Formula; Symmetry; System; Functional; Result
Y3Ag3ZrS8; R-3m; -; ML-r2SCAN+rVV10; hole effective mass along the c axis 0.7 m_e
Mn12Te2SeS9; C2/m; at 300 kelvin; ML-r2SCAN+rVV10; thermal-conductivity-weighted median phonon lifetime 8 ps